The following values are all machine-learning estimates of the named functional's results, rather than calculations or measurements. Some random noise has been added.

For a system consisting of a vacant site bordered by one B and three S in substitutional positions in diamond cubic Si, the ML-HSE06 total binding energy (fully separated minus clustered, neutral charge states throughout) is about 9.0 eV.
Note that the ML-r2SCAN impurity-modified work of separation for Mo(110) on LaScO3(001) with hydrogen at a dose of 9.7e14 cm^-2 where the two meet (remark: not checked against measurements) is about 0.93 J/m².
[ML-HSE06] The complex binding energy for neutral defects (positive if bound) for the complex formed by a F atom occupying a Si lattice site and a Zn atom occupying a Ge lattice site in zinc blende Si0.5Ge0.5 (chemically ordered alloy) is 1.7 eV.
For an interface holding 0.19 ML of oxygen between Pt(111) and β-gallia-structured Ga2O3(100) (remark: this method failed a lab check: a work of adhesion's change between two substrates), the relaxed film-substrate work of separation expected from ML-r2SCAN+rVV10 is 0.33 J/m².
Turning to the SeMg2V complex in silicon-I, the ML-HSE06 cluster binding energy (isolated neutral vacancy and dopants minus the neutral cluster) amounts to about 6.53 eV.
The ML-r2SCAN+rVV10 work of separation (relaxed separated slabs minus the joined interface, per unit area, with the impurity on its preferred side) for In(101) on Mo-terminated SrMoO3(001) with 0.50 ML of boron where the two meet (remark: this method has passed no lab check, and failed one on pairs that react) is 1.2 J/m².
Question: For gallium at the silicon position next to platinum at the silicon position in zinc-blende GeSi (ordered alloy phase), what is the binding energy of the complex for neutral pair from neutral constituents (> 0 is attractive) in ML-HSE06? Answer: 0.3 eV.
Entry for a complex of a vacancy left by a missing S atom and arsenic on the S sublattice at nearest-neighbour separation in 1L-MoS2: ML-HSE06 pair stabilization energy (energy saved by combining two neutral defects into a neutral complex) = about 1.7 eV.
We report the ML-HSE06 E_bind (neutral defects, positive = bound) for Hf on Ga's site next to interstitial N in β-Ga2O3 (C2/m) as 2.4 eV.
According to ML-HSE06, the binding energy (neutral defects, > 0 is attractive) for F_{i}-Ti_{i} in α-germanium equals 1.6 eV.
We report the ML-HSE06 association energy (neutral pair from neutral constituents, positive means attraction) for vanadium on Si's site next to interstitial Pd in diamond cubic Si (Fd-3m) as 1.8 eV.
